Values estimated by a neural network for real and hypothetical materials (not calculations)

Calculations on SnYTh in P-62m with ML-r2SCAN yield an intrinsic resistivity at 300 K of 71 μΩ·cm.
With ML-PBEsol, we obtain for Ti₃MgN₄ in Pm-3m an intrinsic resistivity at 300 K of 18 μΩ·cm.